| formula | symmetry | system | functional | remark | result |
|---|---|---|---|---|---|
| K4ZrSe4 | P21/c | - | ML-DFT (r2SCAN) | - | formation energy -1.51 eV/atom |
| Mn(VO)₂(PO₄)₂ | P2₁/c, #14 | - | ML-r²SCAN+U | - | mean electron effective mass 12.5 m_e |
| Si (001) contacted by YAu, with segregated Sb | - | - | ML-r²SCAN with HSE06 band edges | this method failed a lab check | electron barrier 0.14 eV |
| C₄H₆Cl₄As₂Se | P1̄, #2 | - | ML-r²SCAN+rVV10 | - | bulk modulus 11.4 GPa |
| AgZnGaS₃ | I4̄2d, #122 | temperature: 300 | ML-DFT (r2SCAN) | - | mean lattice thermal conductivity with one isotope of each element at 300 K by the Boltzmann equation in r2SCAN 2.32 W/(m K) |
| bilayer Cu₂As₄S₃Cl₂ | - | - | ML-r²SCAN+rVV10 | this method failed a lab check | work of separation 0.351 J/m² |
| MgCdSi₂P₄ | I4̄, #82 | rhodium substituting for silicon | an ML model of the study of a defect (r²SCAN, against HSE06's band edges) | further charges may be stable | defect's formation energy in mid-gap, under the growth that favours it 2.75 eV |
| In0.875Al0.125P/In0.875Ga0.125As0.625P0.375 on InP(110) | - | - | ML-HSE06 + SOC | this method failed a lab check | hole barrier from the first layer into the second -0.42 eV |
| BeGeAsP | I2₁2₁2₁, #24 | - | ML-r²SCAN+D4 | - | bulk modulus 84 GPa |
| RbLi₂Fe₃(P₂O₇)₂Cl | P1̄, #2 | - | ML-r²SCAN+U | - | formation energy -2.34 eV/atom |
| GaP/In0.25Ga0.75As0.8125P0.1875 on GaAs(110) | - | - | ML-HSE06 + SOC | this method failed a lab check | hole barrier from the first layer into the second -0.36 eV |
| Pd2TiSi | Cmcm | - | ML-DFT (r2SCAN) | - | shear modulus 62 GPa |
| InAlP₂ (001) contacted by Au₃Cu | - | - | ML-r²SCAN with HSE06 band edges | this method failed a lab check | electron barrier 1.29 eV |
| NaVO2F2 | P21 | Cl on O's site | ML-r²SCAN with HSE06 band edges | further charges may be stable | transition level above valence band (+1/0) 2.48 eV |
| Ca₂BeSi₂O₇ (101) surface | P4₂/mnm, #136 | - | ML-DFT (r2SCAN) | - | ionization energy 6.19 eV |
| Pd (palladium) | Fm3̄m, #225 | isolated Au solute atom | ML-DFT (r2SCAN) | - | heat of solution from its element -0.13 eV |
| Co₂PtS₄ | Amm2, #38 | - | ML-DFT (r2SCAN) | - | shear modulus 35.7 GPa |
| a-(Ga₂O₃)₀.₆₁₁(Al₂O₃)₀.₂₄₁(SiO₂)₀.₁₄₈ | - | - | ML-DFT (r2SCAN) | a learned potential made the glass | static dielectric constant 9.9 |
| AgGeS₂ (100) surface | P1̄, #2 | - | ML-DFT (r2SCAN) | - | ionization energy 5.82 eV |
| CaPt₂InSn | P4/nmm, #129 | - | ML-DFT (r2SCAN) | - | predicted band gap 0.00 eV |
| cubic SiGe (110)/hexagonal Na₃P (101̄0) interface | - | - | ML-r²SCAN+rVV10 with HSE06 band edges | - | valence offset (film less substrate) 0.58 eV |
| ZrPt₇ (001) surface | I4/mmm, #139 | - | ML-RPBE | - | adsorption energy of O by RPBE 1.65 eV |
| IrGa on AlGaN2(0001) | - | - | ML-r²SCAN with HSE06 band edges | this method failed a lab check | electron barrier 1.74 eV |
| La₆Ge₂VSe₃ | C2/m, #12 | neutral germanium vacancy, in the germanium-rich limit | ML-r²SCAN+rVV10 | - | formation energy 2.43 eV |
| GaSi₄C₄N | R3m, #160 | - | ML-HSE06, on the structure from r²SCAN | - | electronic permittivity in HSE06 6.08 |
| Sn₂Pd(SeO₄)₂ | P1̄, #2 | - | ML-DFT (r2SCAN) | - | electronic permittivity 4.03 |
| In₅C₃N | P6₃mc, #186 | migration of the indium interstitial, ion charge: 3, path: the easiest | ML-r²SCAN on a learned potential's paths | - | migration barrier 0.55 eV |
| ZnGe₃Se₄ | Pm, #6 | - | ML-DFT (r2SCAN) | - | predicted band gap 1.03 eV |
| Be₄GeN₄ | P4₂/nmc, #137 | - | ML-DFT (r2SCAN) | - | shear modulus 169 GPa |
| ScPdIn₂ | Cmcm, #63 | - | ML-DFT-PBEsol | - | predicted band gap 0.00 eV |
| hexagonal MgTe (101̄0)/HfO₂ (011) (Pbca) interface | - | - | ML-r²SCAN+rVV10 with HSE06 band edges | - | valence offset (film less substrate) 3.01 eV |
| IrTe2 on Ge(110) | - | - | ML-r²SCAN with HSE06 band edges | this method failed a lab check | electron barrier 0.65 eV |